Task: estimate the ML-GW (G0W0 from r2SCAN) result for potassium aluminum oxide (K₃AlO₃) (Cm).
Answer: predicted band gap 5.7 eV

Q: What does ML-HSE06 hybrid DFT give for K2MnCr2Se6 (C2/m)?
A: The predicted band gap is 0.7 eV.

Task: estimate the ML-HSE06 hybrid DFT result for Rb2SeO4Cl2 (I4/mmm).
Answer: predicted band gap 4.1 eV

Q: What does ML-HSE06 hybrid DFT give for Mg₂Ge₅N₈ (P2₁/m)?
A: The predicted band gap is 3.3 eV.

Q: What does ML-HSE06 hybrid DFT give for CsNbTeO₆ (P4₁22)?
A: The predicted band gap is 3.9 eV.

Q: What does ML-HSE06 hybrid DFT give for gallium tin antimonide (GaSn₂Sb) (I4̄2d)?
A: The predicted band gap is 0.1 eV.

Q: What does ML-HSE06 hybrid DFT give for TlAcS3 (Pm-3m)?
A: The predicted band gap is 0.1 eV.

Task: estimate the ML-HSE06 hybrid DFT result for H27C26NO8 (Pmmn).
Answer: predicted band gap 3.2 eV